Estimates from a network trained on simulations (not simulated directly)

We ran ML-HSE06 + spin-orbit coupling on InAs0.75P0.25/InAs0.375P0.625 on AlSb(001) (remark: this method failed a lab check) and found that its valence band offset (first layer relative to the second layer) is 0.1 eV.
When Al0.9375Ga0.0625As0.6875P0.3125/Al0.625Ga0.375As on GaP0.25Sb0.75(110) is calculated with ML-HSE06 + spin-orbit coupling (remark: this method failed a lab check), the valence band offset (first layer relative to the second layer) is -0.2 eV.
When the In₀.₁₂₅Al₀.₂₅Ga₀.₆₂₅As/AlSb heterojunction, coherently strained to (001)-oriented GaSb is calculated with ML-HSE06 + spin-orbit coupling (remark: this method failed a lab check), the valence band offset (first layer relative to the second layer) is 0.0 eV.
We ran ML-HSE06 + spin-orbit coupling on the Ga₀.₀₆₂₅In₀.₉₃₇₅As/AlAs heterojunction, coherently strained to (001)-oriented AlAs₀.₇₅Sb₀.₂₅ (remark: this method failed a lab check) and found that its valence band offset (first layer relative to the second layer) is 0.7 eV.
We ran ML-HSE06 + spin-orbit coupling on Ge0.96875Sn0.03125/GaAs0.125Sb0.875 on GaAs(001) (remark: this method failed a lab check) and found that its valence band offset (first layer relative to the second layer) is -0.3 eV.
We ran ML-HSE06 + spin-orbit coupling on the Al₀.₃₁₂₅Ga₀.₆₈₇₅As₀.₀₆₂₅P₀.₉₃₇₅/Al₀.₀₆₂₅Ga₀.₉₃₇₅As₀.₅₆₂₅Sb₀.₄₃₇₅ heterojunction, coherently strained to (001)-oriented InP (remark: this method failed a lab check) and found that its valence band offset (first layer relative to the second layer) is -0.5 eV.
We ran ML-HSE06 + spin-orbit coupling on the Mg₀.₀₆₂₅Cd₀.₀₆₂₅Zn₀.₈₇₅O/Ga₀.₈₁₂₅In₀.₁₈₇₅N heterojunction, coherently strained to (0001)-oriented AlN (remark: this method failed a lab check) and found that its valence band offset (first layer relative to the second layer) is -0.2 eV.
When the Ga₀.₈₇₅Al₀.₁₂₅As/In₀.₄₃₇₅Al₀.₅₆₂₅As₀.₆₂₅P₀.₃₇₅ heterojunction, coherently strained to (110)-oriented Si is calculated with ML-HSE06 + spin-orbit coupling (remark: this method failed a lab check), the valence band offset (first layer relative to the second layer) is 0.3 eV.
We ran ML-HSE06 + spin-orbit coupling on the Ga₀.₄₃₇₅In₀.₅₆₂₅As/Al₀.₆₈₇₅In₀.₃₁₂₅As heterojunction, coherently strained to (110)-oriented Ge (remark: this method failed a lab check) and found that its valence band offset (first layer relative to the second layer) is 0.5 eV.
When GaAs0.6875P0.3125/InP on InAs(001) is calculated with ML-HSE06 + spin-orbit coupling (remark: this method failed a lab check), the valence band offset (first layer relative to the second layer) is 0.5 eV.
When In0.3125Ga0.6875As/In0.25Al0.0625Ga0.6875As on GaAs(001) is calculated with ML-HSE06 + spin-orbit coupling (remark: this method failed a lab check), the valence band offset (first layer relative to the second layer) is 0.1 eV.
When AlP0.625Sb0.375/In0.125Al0.875As0.0625P0.9375 on Si0.59Ge0.41(001) is calculated with ML-HSE06 + spin-orbit coupling (remark: this method failed a lab check), the valence band offset (first layer relative to the second layer) is 1.0 eV.